To the reader: each result here is what a machine-learned model estimates the named functional would give, not a calculation or measurement. Some random noise has been added.

With ML-predicted r2SCAN, the work of separation after relaxation for an interface holding 0.45 ML of H between Au(001) and SnO2(100) (rutile structure) (remark: not checked against measurements) is 0.1 J/m2.
[ML-predicted HSE06] The interstitial trapping energy for the complex formed when one Au atom in an interstitial position joins a vacancy decorated with two Mg on adjacent substitutional sites in Ge (remark: all defects neutral) is about 3.2 eV.
Our ML-predicted r2SCAN+rVV10 estimate of the work of separation (relaxed, with the impurity staying on whichever surface gives the lower energy) for tetragonal zirconia-type ZrO2(001) covered first with 4.8 atoms/nm² of B and then with In(101) (remark: this method failed a lab check: a work of adhesion's change between two substrates) is 0.30 J/m2.
Result for Au(111) on CoSi(110) (FeSi structure) with 8.6 atoms of H per square nanometre between them (remark: this method has passed no lab check, and failed one on pairs that react), ML-predicted r2SCAN+rVV10 level, work of separation (relaxed, with the impurity staying on whichever surface gives the lower energy): about 1.6 J/m².
As for the Zn2Si2V complex in germanium, the total complex binding energy (summed formation energies of the neutral constituents minus that of the neutral cluster) with ML-predicted HSE06 comes out at 1.50 eV.
In this work, the trap binding energy (last interstitial only, all species neutral, positive if trapped) for the complex formed when an extra C atom between lattice sites joins a dopant-vacancy complex of composition In2V in Ge (Fd-3m) at the ML-predicted HSE06 level is about 4.3 eV.
With the ML-predicted HSE06 functional, the neutral-interstitial binding energy for a monovacancy with four Ga substituted in its first shell in silicon with the Ta_i defect attached works out to about 2.0 eV.
The ML-predicted HSE06 prediction for the defect-pair binding energy of a single Ca atom replacing Ti and the Fe-on-Ti substitution side by side in anatase TiO2 (remark: all defects neutral) is 0.28 eV.
Property: segregation energy; system: an extra N atom between lattice sites at the interface that Si(111) forms with Os (hcp) (remark: an idealized interface); ML-predicted r2SCAN value: -2.07 eV.
Turning to a single Mo interstitial where amorphous Zr0.7La0.3O1.85 meets Si(001) (remark: an idealized interface; a learned potential made the glass), the ML-predicted r2SCAN energy of segregation (dopant at the optimal interface site minus dopant in the semiconductor) amounts to about 0.43 eV.
If ML-predicted HSE06 is used for the nearest-neighbour configuration of the Be_Si substitutional defect and the Ba_Si substitutional defect in Si, the resulting neutral complex binding energy is about 1.6 eV.
